{"formula": "Ag₂PS₃", "sg": "No. 19", "xc": "ML-HSE06", "estimated energy gap [eV]": 2.66}
{"formula": "Rb₂SnBr₄Cl₂", "sg": "No. 139", "xc": "ML-HSE06", "estimated energy gap [eV]": 2.73}
{"formula": "Hg2TeI2", "sg": "R-3m", "xc": "ML-DD-RSH-CAM with spin-orbit coupling", "estimated energy gap [eV]": 1.62}
{"formula": "Be₂CrH₇", "sg": "No. 15", "xc": "ML-HSE06", "estimated energy gap [eV]": 4.04}
{"formula": "LaTiIF₆", "sg": "No. 62", "xc": "ML-HSE06", "estimated energy gap [eV]": 2.64}
{"formula": "Ru(SCN)2", "sg": "C2/m", "xc": "ML-HSE06", "estimated energy gap [eV]": 2.52}
{"formula": "NbMnRhSn", "sg": "F-43m", "xc": "ML-HSE06", "estimated energy gap [eV]": 0.00}
{"formula": "K₄Rb₂Mg₃Be₂Zn₄Se₁₂", "sg": "No. 2", "xc": "ML-HSE06", "estimated energy gap [eV]": 3.13}
{"formula": "AlTeF", "sg": "C2/m", "xc": "ML-HSE06", "estimated energy gap [eV]": 2.72}
{"formula": "Zr6GeNb2O18", "sg": "C2/c", "xc": "ML-HSE06", "estimated energy gap [eV]": 3.22}
{"formula": "Fr₂KCrF₆", "sg": "No. 225", "xc": "ML-HSE06", "estimated energy gap [eV]": 5.90}
{"formula": "Sr₉ZrAl₆Bi₁₂O₃₈", "sg": "No. 14", "xc": "ML-HSE06", "estimated energy gap [eV]": 3.25}
{"formula": "LaB₂₆P₂₇", "sg": "No. 2", "xc": "ML-HSE06", "estimated energy gap [eV]": 1.40}
{"formula": "K3BaMn2As2O12", "sg": "P-1", "xc": "ML-HSE06", "estimated energy gap [eV]": 3.26}
{"formula": "SmS₂", "sg": "No. 71", "xc": "ML-HSE06", "remark": "4f levels left out", "estimated energy gap [eV]": 1.78}
{"formula": "Sr₂CaSe₃", "sg": "No. 71", "xc": "ML-HSE06", "estimated energy gap [eV]": 3.07}
{"formula": "Sb₂NiScO₆", "sg": "No. 146", "xc": "ML-HSE06", "estimated energy gap [eV]": 2.12}
{"formula": "MnAg₁₁TeSe₆", "sg": "No. 162", "xc": "ML-HSE06", "estimated energy gap [eV]": 0.00}
{"formula": "Gd₆TeO₁₂", "sg": "No. 148", "xc": "ML-HSE06", "estimated energy gap [eV]": 4.58}
{"formula": "Ge₃SeS₂", "sg": "No. 71", "xc": "ML-HSE06", "estimated energy gap [eV]": 0.10}
{"formula": "CsV₃O₈", "sg": "No. 11", "xc": "ML-HSE06", "estimated energy gap [eV]": 3.39}
{"formula": "RaMg₄O₅", "sg": "No. 12", "xc": "ML-DD-r2SCANH with spin-orbit coupling", "estimated energy gap [eV]": 5.79}
{"formula": "BaSr4Cd3Cu2S9", "sg": "Pnma", "xc": "ML-G0W0 with spin-orbit coupling", "estimated energy gap [eV]": 2.46}
{"formula": "AgMnS₂", "sg": "No. 8", "xc": "ML-HSE06", "estimated energy gap [eV]": 0.03}
{"formula": "C₅H₄O₄N₂", "sg": "No. 4", "xc": "ML-HSE06", "estimated energy gap [eV]": 3.45}
{"formula": "MgNi₄S₅", "sg": "No. 82", "xc": "ML-HSE06", "estimated energy gap [eV]": 1.17}
{"formula": "Sn₄TeSe₂S", "sg": "No. 10", "xc": "ML-HSE06", "estimated energy gap [eV]": 0.00}
{"formula": "Ag₅TbSe₄", "sg": "No. 36", "xc": "ML-HSE06", "remark": "4f levels left out", "estimated energy gap [eV]": 1.02}
{"formula": "NaBa₇Sb₄Cd₄O₂₄", "sg": "No. 8", "xc": "ML-HSE06", "estimated energy gap [eV]": 0.18}
{"formula": "NaZnSbS₃", "sg": "No. 15", "xc": "ML-HSE06", "estimated energy gap [eV]": 2.41}
{"formula": "ScHfAsS2", "sg": "R-3m", "xc": "ML-evGW0", "estimated energy gap [eV]": 1.05}
{"formula": "Ca₃In₈Al₆Sn₆O₃₅F₂", "sg": "No. 5", "xc": "ML-HSE06", "estimated energy gap [eV]": 3.71}